Machine-learning estimates, not calculations

Within ML-HSE06, a carbon atom occupying an oxygen lattice site complexed with the sodium interstitial in ferroelectric orthorhombic HfO2 (remark: shallow levels aren't counted) is found to have a (−1/+1) thermodynamic transition level above the valence band edge of 2.92 eV.